Read every value below as a machine-learned estimate of what the stated method would give, not as a calculation or measurement. Some random noise has been added.

Using ML-HSE06, we find that the binding energy (separated minus paired, all defects neutral) for Zr substituting for La adjacent to interstitial Co in La2O3 is about 1.3 eV.
Entry for S at an interstitial site with a single O interstitial as its nearest neighbour in 3C-SiC (remark: all defects neutral): ML-HSE06 pair binding energy = 1.36 eV.
The ML-HSE06 association energy (energy released on pairing, with all species neutral) for a pair of adjacent defects in bulk 2H-MoS2 comprising the Cl-on-S substitution and the Mo monovacancy is 1.9 eV.
Result for a single Sr atom replacing Hf immediately neighbouring a vacancy on the Hf sublattice in Hf0.5Zr0.5O2 in hafnia's polar orthorhombic form, with Hf and Zr in alternate (001) planes (remark: all defects neutral), ML-HSE06 level, pair binding energy: about 0.3 eV.
The binding energy (energy released when two neutral defects form a neutral pair) for a complex of the Re-on-Zr substitution and one Br atom in place of a host O atom at nearest-neighbour separation in zircon, ZrSiO4, according to ML-HSE06, is 4.76 eV.
For the defect-pair binding energy (all species neutral, positive for attraction) for a single Sb atom replacing O immediately neighbouring As occupying one O site in bixbyite Sc2O3, the ML-HSE06 value is 0.8 eV.
The association energy (energy released on pairing, with all species neutral) that ML-HSE06 assigns to one Te atom in place of a host P atom as a nearest neighbour of vanadium at an interstitial site in GaP is about 0.2 eV.
According to ML-HSE06, the association energy (energy released on pairing, with all species neutral) for a defect pair in wurtzite BeO with one Li atom in an interstitial position next to Se on the O sublattice equals -0.2 eV.
The ML-HSE06 functional places the binding energy (neutral pair relative to its separate neutral parts, positive if bound) for Ba on the C sublattice next to F at an interstitial site in diamond at 2.27 eV.
Using ML-HSE06, we find that the pair dissociation energy (energy needed to split the neutral pair into isolated neutral defects) for an extra B atom between lattice sites immediately neighbouring interstitial vanadium in Ga2O3 (C2/m) is about -0.6 eV.
Here the defect-pair binding energy (all species neutral, positive for attraction) for the nearest-neighbour pair of P on the Se sublattice and the S_i defect in bulk 2H-WSe2 is given by ML-HSE06 as about 1.72 eV.
The ML-HSE06 data give the binding energy (energy released when two neutral defects form a neutral pair) for the Pt-on-Sr substitution as a nearest neighbour of the Se_O substitutional defect in tetragonal SrTiO3 as 1.6 eV.
The ML-HSE06 result for the pair stabilization energy (energy saved by combining two neutral defects into a neutral complex) of the nearest-neighbour pair of the Ti_Hf substitutional defect and a single Mn interstitial in polar orthorhombic HfO2 is about 2.0 eV.
Next is the Ta_Ga substitutional defect adjacent to the O_i defect in GaSb (F-43m), where ML-HSE06 puts the neutral complex binding energy at 2.7 eV.
Density functional theory with ML-HSE06 puts the defect-pair binding energy for BeO with B at an interstitial site sitting right next to the Sb-on-O substitution (remark: all defects neutral) at 4.6 eV.
